Predictions of a model fitted to DFT for possibly hypothetical materials.

With ML-HSE06, we obtain for BaRuF6 in Fm-3m, cubic a predicted energy gap of 2.6 eV.
With ML-r2SCAN and r2SCAN+rVV10, we obtain for SrHfSnS5 in C2/m an electronic contribution to the dielectric constant of 6.6.
Calculations on monolayer BiOCl on TaN(100) with ML-r2SCAN+rVV10 yield a work per unit area to rigidly separate the interface of 1.2 J/m^2.
With ML-r2SCAN, we obtain for neutral V_Ga in CuGa in Pm-3m, cubic (Ga-rich) an energy of formation of -0.5 eV.
With ML-r2SCAN+U, we obtain for the (3-2-12) surface plane of Ba2TaSbO6 in R3, rhombohedral a surface formation energy of 0.5 J/m^2.
With ML-optB86b-vdW, we obtain for Be3H11C16OF9 in P-1 a predicted energy gap of 2.6 eV.
Calculations on Ba2ZnSbTe5 in Cmc2_1, orthorhombic with ML-r2SCAN yield a room-temperature resistivity of 142 micro-ohm cm.
Calculations on the (3 3 1) surface plane of MnNi6Si in Fm-3m, cubic with ML-r2SCAN yield a surface formation energy of 2.4 J/m^2.
With ML-r2SCAN, we obtain for (W,Ti)O_x-inserted amorphous SiO2/HfO2 (inserted cations: 75% W, 25% Ti) (remark: a learned potential made the glass; this method failed a lab check; the HfO2 is largely crystalline) a V_th shift of -0.19 V.
Calculations on MgS0.5Te0.5/In0.1875Ga0.8125As0.125Sb0.875 on In0.875Ga0.125As(001) with ML-HSE06 + SOC (remark: this method failed a lab check) yield a barrier height for electrons going from MgS0.5Te0.5 to In0.1875Ga0.8125As0.125Sb0.875 of -0.7 eV.
With ML-r2SCAN, we obtain for NbAs in P4/nmm, tetragonal a predicted energy gap of 0.0 eV.
Calculations on amorphous Bi68Si32 oxide with ML-r2SCAN+rVV10 (remark: a learned potential made the glass) yield a formation energy of -1.9 eV/atom.
Calculations on Ge2C4O3 in P4/mmm with ML-r2SCAN+D4 yield a bulk modulus B of 30 GPa.
With ML-r2SCAN with hybrid band edges, we obtain for amorphous Si0.6Ge0.4O2 on monolayer WS2 (remark: a learned potential made the glass; this method failed a lab check) a conduction-edge offset (barrier for electrons) of 1.7 eV.
Calculations on the Bi impurity in Cu at T = 750 K with ML-r2SCAN yield a ΔG_seg at grain boundaries of -1.0 eV.
With ML-r2SCAN+rVV10, we obtain for ZnPSe3 in bilayer form (remark: this method failed a lab check) a reversible work of separation per unit interface area of 0.26 J/m^2.
Calculations on ZnO(000-1) covered by AuGa2 with ML-r2SCAN yield an interfacial energy γ of 0.7 J/m^2.
Calculations on neutral Vac_Ni in VNi2 in Immm, orthorhombic (Ni-rich) with ML-r2SCAN yield an energy of formation of 2.2 eV.
With ML-r2SCAN, we obtain for amorphous Fe75Cu15Y10 (remark: a learned potential made the glass) a volumetric mass density of 7.2 g cm⁻³.
Calculations on trigonal BaZnO2(10-10)/cubic ZnAl2O4(110) with ML-r2SCAN+rVV10 with HSE06 band edges yield a barrier height for holes going from BaZnO2 to ZnAl2O4 of 0.9 eV.
With ML-r2SCAN, we obtain for the (001) surface of CsBaCaF3S in P4/nmm an ionisation energy of 3.5 eV.
Calculations on monolayer MoTe2 on Zr(0001) with ML-r2SCAN+rVV10 yield a work per unit area to rigidly separate the interface of 1.7 J/m^2.
With ML-r2SCAN, we obtain for amorphous Zn43Ga35Zr22 oxide (remark: a learned potential made the glass) a static dielectric constant ε_0 of 15.
With ML-r2SCAN+rVV10, we obtain for amorphous hafnium zirconium lanthanum oxynitride (Hf/(Hf+Zr+La) = 0.38, La/(Hf+Zr+La) = 0.23, N/(N+O) = 0.47) (remark: a learned potential made the glass) a volumetric mass density of 7.3 g cm⁻³.